These calculated values have been blurred a little, so none is exact

approximate HSE06 predicts that the Hf-on-Al substitution next to substitutional Hf on the Al site in α-Al2O3 has a binding energy (positive if they attract) (Hf_Al(0) + Hf_Al(+1) → Hf_Al–Hf_Al(+1)) of 1.46 eV.